# Learned estimates of DFT results for known or invented materials

ML-r²SCAN predicts that BaLa5Sb4 (P4/mmm, tetragonal) has a 33 component of the elastic stiffness tensor in Voigt notation of 100 GPa. ML-r²SCAN gives CsMo6S12 (R3c, rhombohedral) a 33 component of the elastic stiffness tensor in Voigt notation of 34 GPa. ML-r²SCAN predicts that Cu3SeS2 (P63/mmc, hexagonal) has a 33 component of the elastic stiffness tensor in Voigt notation of 117 GPa. ML-r²SCAN predicts that ErMn2Si2 (P4/mmm, tetragonal) has a 33 component of the elastic stiffness tensor in Voigt notation of 213 GPa. ML-r²SCAN gives Y3MgZn6Pd6Au4 (P4/mmm, tetragonal) a 33 component of the elastic stiffness tensor in Voigt notation of 143 GPa. ML-r²SCAN predicts that Ti2Ni7Sb15As7S6 (P-4m2) has a 33 component of the elastic stiffness tensor in Voigt notation of 144 GPa. ML-r²SCAN predicts that Na2Y5B8 (P-31m, trigonal) has a 33 component of the elastic stiffness tensor in Voigt notation of 99 GPa. ML-r²SCAN predicts that LaMn3Fe2Ni3 (I4/mcm, tetragonal) has a 33 component of the elastic stiffness tensor in Voigt notation of 164 GPa. ML-r²SCAN predicts that Zn3Ga2Fe8Pd3 (P212121, orthorhombic) has a 33 component of the elastic stiffness tensor in Voigt notation of 227 GPa. ML-r²SCAN gives ScTaPtO6 (P42nm, tetragonal) a 33 component of the elastic stiffness tensor in Voigt notation of 445 GPa. ML-r²SCAN gives SrCu2SbSi (Imm2, orthorhombic) a 33 component of the elastic stiffness tensor in Voigt notation of 124 GPa. ML-r²SCAN predicts that CaNb2Al4 (I4/mmm, tetragonal) has a 33 component of the elastic stiffness tensor in Voigt notation of 208 GPa. ML-r²SCAN predicts that PrCu2Ge2 (I4/mmm, tetragonal) has a 33 component of the elastic stiffness tensor in Voigt notation of 171 GPa. ML-r²SCAN predicts that YLaGa6 (P4/mmm, tetragonal) has a 33 component of the elastic stiffness tensor in Voigt notation of 118 GPa. ML-r²SCAN gives Ba4BiS2 (Cmcm, orthorhombic) a 33 component of the elastic stiffness tensor in Voigt notation of 53 GPa. ML-r2SCAN+rVV10 predicts that Ba4AuSn2 (R-3m, rhombohedral) has a 33 component of the elastic stiffness tensor in Voigt notation of 42 GPa. ML-r²SCAN gives Ni3In2Si2 (P21/m) a 33 component of the elastic stiffness tensor in Voigt notation of 179 GPa. ML-r²SCAN predicts that Y3IrZrIn3 (P-6, hexagonal) has a 33 component of the elastic stiffness tensor in Voigt notation of 108 GPa. ML-r²SCAN gives Sc2BC (Cmcm, orthorhombic) a 33 component of the elastic stiffness tensor in Voigt notation of 313 GPa. ML-r2SCAN+rVV10 gives Ba3Na2Zn2Hg9Bi18 (P-3m1, trigonal) a 33 component of the elastic stiffness tensor in Voigt notation of 52 GPa. ML-r²SCAN gives La6CoCuZn2 (R3, rhombohedral) a 33 component of the elastic stiffness tensor in Voigt notation of 52 GPa. ML-r²SCAN predicts that La3Mg4Ag9SnBi2 (Immm, orthorhombic) has a 33 component of the elastic stiffness tensor in Voigt notation of 99 GPa. ML-r²SCAN gives Al6IrO12 (R-3, rhombohedral) a 33 component of the elastic stiffness tensor in Voigt notation of 426 GPa. ML-r²SCAN predicts that Sc2PdCuGa4 (Amm2) has a 33 component of the elastic stiffness tensor in Voigt notation of 209 GPa.